Values estimated by a neural network (not calculations):

monolayer arsenene on Pb(110) was studied in ML-r2SCAN+rVV10 with HSE06 band edges (remark: this method failed a lab check), where its electron barrier equals 0.57 eV.
Within ML-r2SCAN+rVV10 with HSE06 band edges, the monolayer ZrNCl/PdBi2 interface (remark: this method failed a lab check) is found to have an electron barrier of 0.14 eV.
the monolayer h-BN/Ru(11-20) interface was studied in ML-r2SCAN+rVV10 with HSE06 band edges (remark: this method failed a lab check), where its electron barrier equals 2.25 eV.
Within ML-r2SCAN+rVV10 with HSE06 band edges, the monolayer GaSe/TaC(100) interface (remark: this method failed a lab check) is found to have an electron barrier of 0.38 eV.
Within ML-r2SCAN+rVV10 with HSE06 band edges, the monolayer MoSSe (Se side down)/TiC(100) interface (remark: this method failed a lab check) is found to have an electron barrier of 0.93 eV.
Within ML-r2SCAN+rVV10 with HSE06 band edges, the monolayer HfSe2/TiS2 interface (remark: this method failed a lab check) is found to have an electron barrier of 1.03 eV.
Within ML-r2SCAN+rVV10 with HSE06 band edges, monolayer WSe2 on TaC(100) (remark: this method failed a lab check) is found to have an electron barrier of 0.33 eV.
Within ML-r2SCAN+rVV10 with HSE06 band edges, the monolayer SnSe2/Al(111) interface (remark: this method failed a lab check) is found to have an electron barrier of 0.43 eV.
the monolayer MoSi2N4/Td-MoTe2 interface was studied in ML-r2SCAN+rVV10 with HSE06 band edges (remark: this method failed a lab check), where its electron barrier equals 1.03 eV.
monolayer HfS2 on Cd(0001) was studied in ML-r2SCAN+rVV10 with HSE06 band edges (remark: this method failed a lab check), where its electron barrier equals 0.23 eV.
Within ML-r2SCAN+rVV10 with HSE06 band edges, the monolayer h-BN/NbS2 interface (remark: this method failed a lab check) is found to have an electron barrier of 3.93 eV.
the monolayer SnO/NiSi2(110) interface was studied in ML-r2SCAN+rVV10 with HSE06 band edges (remark: this method failed a lab check), where its electron barrier equals 1.51 eV.
the monolayer GaTe/NiTe2 interface was studied in ML-r2SCAN+rVV10 with HSE06 band edges (remark: this method failed a lab check), where its electron barrier equals 0.92 eV.
the monolayer TiS3/Y(0001) interface was studied in ML-r2SCAN+rVV10 with HSE06 band edges (remark: this method failed a lab check), where its electron barrier equals -0.04 eV.
the monolayer ZrS3/PtTe2 interface was studied in ML-r2SCAN+rVV10 with HSE06 band edges (remark: this method failed a lab check), where its electron barrier equals 0.13 eV.
the monolayer MoSi2N4/Cu(110) interface was studied in ML-r2SCAN+rVV10 with HSE06 band edges (remark: this method failed a lab check), where its electron barrier equals 0.00 eV.
the monolayer HfSe2/NbS2 interface was studied in ML-r2SCAN+rVV10 with HSE06 band edges (remark: this method failed a lab check), where its electron barrier equals 1.19 eV.
Within ML-r2SCAN+rVV10 with HSE06 band edges, the monolayer PtS2/MoSi2(110) interface (remark: this method failed a lab check) is found to have an electron barrier of 1.01 eV.
the monolayer ZrSe3/Ru(11-20) interface was studied in ML-r2SCAN+rVV10 with HSE06 band edges (remark: this method failed a lab check), where its electron barrier equals 0.18 eV.
the monolayer WSi2N4/Fe(110) interface was studied in ML-r2SCAN+rVV10 with HSE06 band edges (remark: this method failed a lab check), where its electron barrier equals 0.93 eV.
Within ML-r2SCAN+rVV10 with HSE06 band edges, the monolayer GeS/V(110) interface (remark: this method failed a lab check) is found to have an electron barrier of 1.19 eV.
Within ML-r2SCAN+rVV10 with HSE06 band edges, the monolayer InSe/VSe2 interface (remark: this method failed a lab check) is found to have an electron barrier of 1.05 eV.
Within ML-r2SCAN+rVV10 with HSE06 band edges, the monolayer WSSe (Se side down)/Ir(111) interface (remark: this method failed a lab check) is found to have an electron barrier of 1.15 eV.
the monolayer WSSe (S side down)/Ag(100) interface was studied in ML-r2SCAN+rVV10 with HSE06 band edges (remark: this method failed a lab check), where its electron barrier equals 0.39 eV.
Within ML-r2SCAN+rVV10 with HSE06 band edges, the monolayer MoTe2/ZrSiS interface (remark: this method failed a lab check) is found to have an electron barrier of 1.06 eV.
the monolayer phosphorene/Fe(110) interface was studied in ML-r2SCAN+rVV10 with HSE06 band edges (remark: this method failed a lab check), where its electron barrier equals 0.60 eV.
Within ML-r2SCAN+rVV10 with HSE06 band edges, the monolayer SnSe2/Ir(100) interface (remark: this method failed a lab check) is found to have an electron barrier of 0.27 eV.
the monolayer WSSe (S side down)/PdTe2 interface was studied in ML-r2SCAN+rVV10 with HSE06 band edges (remark: this method failed a lab check), where its electron barrier equals 0.77 eV.
the monolayer TiS3/Mo(110) interface was studied in ML-r2SCAN+rVV10 with HSE06 band edges (remark: this method failed a lab check), where its electron barrier equals -0.07 eV.
Within ML-r2SCAN+rVV10 with HSE06 band edges, monolayer GaS on Sn(101) (remark: this method failed a lab check) is found to have an electron barrier of 0.62 eV.
Within ML-r2SCAN+rVV10 with HSE06 band edges, the monolayer InSe/Ir(110) interface (remark: this method failed a lab check) is found to have an electron barrier of 0.70 eV.
Within ML-r2SCAN+rVV10 with HSE06 band edges, monolayer WSi2N4 on Os(10-10) (remark: this method failed a lab check) is found to have an electron barrier of 1.12 eV.